# Properties predicted by machine learning for possibly hypothetical materials (not first-principles results)

According to ML-r2SCAN, quasi-harmonic to first order, C2CrIr (Pnma) has a r²SCAN orientation-averaged coefficient of linear thermal expansion at 300 K of 6 10⁻⁶/K.

At the ML-r2SCAN, quasi-harmonic to first order level, BiO6SnTa (P-31c) shows a r²SCAN orientation-averaged coefficient of linear thermal expansion at 300 K of 7 10⁻⁶/K.

According to ML-r2SCAN, quasi-harmonic to first order, Nb2As (Pmma) has a r²SCAN orientation-averaged coefficient of linear thermal expansion at 300 K of 8 10⁻⁶/K.

At the ML-r2SCAN, quasi-harmonic to first order level, Zn2GeO4 (R-3) shows a r²SCAN orientation-averaged coefficient of linear thermal expansion at 300 K of 1 10⁻⁶/K.

At the ML-r2SCAN level, Ba3Ti4Ga3Ag4 (P4/n) shows an average linear thermal expansion coefficient at 300 K of 14 10⁻⁶/K.

At the ML-r2SCAN, quasi-harmonic to first order level, Ta3VN8 (P21/c) shows a r²SCAN orientation-averaged coefficient of linear thermal expansion at 300 K of 6 10⁻⁶/K.

At the ML-r2SCAN level, TeThZr2 (P4_2/n) shows an average linear thermal expansion coefficient at 300 K of 10 10⁻⁶/K.

At the ML-r2SCAN level, HoNaSe2 (R-3m) shows an average linear thermal expansion coefficient at 300 K of 17 10⁻⁶/K.

At the ML-r2SCAN+rVV10 level, ordered CdTe0.25S0.75 (P-4m2) shows an average linear thermal expansion coefficient at 300 K of 4 10⁻⁶/K.

At the ML-r2SCAN level, Cs2TiSe2S (P-1) shows an average linear thermal expansion coefficient at 300 K of 26 10⁻⁶/K.

According to ML-r2SCAN, quasi-harmonic to first order, sodium orthoniobate (I-42m) has a r²SCAN orientation-averaged coefficient of linear thermal expansion at 300 K of 16 10⁻⁶/K.

According to ML-r2SCAN, quasi-harmonic to first order, BiO13VW3 (Cmm2) has a r²SCAN orientation-averaged coefficient of linear thermal expansion at 300 K of 7 10⁻⁶/K.

At the ML-r2SCAN+rVV10, quasi-harmonic to first order level, Sb3Tm5 (I4mm) shows a r²SCAN orientation-averaged coefficient of linear thermal expansion at 300 K of 11 10⁻⁶/K.

At the ML-r2SCAN, quasi-harmonic to first order level, GaGeMn3Sc (P2_13) shows a r²SCAN orientation-averaged coefficient of linear thermal expansion at 300 K of 16 10⁻⁶/K.

At the ML-r2SCAN, quasi-harmonic to first order level, C8Pb7Ta10 (P6_3/mmc) shows a r²SCAN orientation-averaged coefficient of linear thermal expansion at 300 K of 8 10⁻⁶/K.

According to ML-r2SCAN, quasi-harmonic to first order, C2TcY2 (Pnma) has a r²SCAN orientation-averaged coefficient of linear thermal expansion at 300 K of 7 10⁻⁶/K.

According to ML-r2SCAN, B2P5N9 (F-43m) has an average linear thermal expansion coefficient at 300 K of 2 10⁻⁶/K.

According to ML-r2SCAN, quasi-harmonic to first order, Ba8GaN2 (C2/m) has a r²SCAN orientation-averaged coefficient of linear thermal expansion at 300 K of 20 10⁻⁶/K.

At the ML-r2SCAN, quasi-harmonic to first order level, Al6As6B2LiTb4W8 (R32) shows a r²SCAN orientation-averaged coefficient of linear thermal expansion at 300 K of 7 10⁻⁶/K.

According to ML-r2SCAN, Si2Ta3 (P4/mbm) has an average linear thermal expansion coefficient at 300 K of 7 10⁻⁶/K.

According to ML-r2SCAN, quasi-harmonic to first order, TiN (Fm-3m) has a r²SCAN orientation-averaged coefficient of linear thermal expansion at 300 K of 7 10⁻⁶/K.

At the ML-r2SCAN level, NiAlGe2 (R-3m) shows an average linear thermal expansion coefficient at 300 K of 13 10⁻⁶/K.

According to ML-r2SCAN, quasi-harmonic to first order, Dy8CP6 (Fm-3m) has a r²SCAN orientation-averaged coefficient of linear thermal expansion at 300 K of 8 10⁻⁶/K.

At the ML-r2SCAN level, CuS7SnY3 (P6_3) shows an average linear thermal expansion coefficient at 300 K of 12 10⁻⁶/K.